V3Fe4Ge (vanadium iron germanide) in No. 123 / ML-PBEsol / electrical resistivity at 300 K 43.2 μΩ-cm
CsRbCo2F8 (cesium rubidium cobalt fluoride) in No. 2 / ML-r²SCAN+U / effective mass of a hole (m*h) 22.1 mₑ
Na2AgCeCl6 (sodium silver cerium chloride) in No. 70 / ML-r²SCAN+rVV10 / CBM effective mass 48 mₑ
Ca2InSbN4 (100) surface in No. 31 / ML-r2SCAN / VBM depth below vacuum 3.84 eV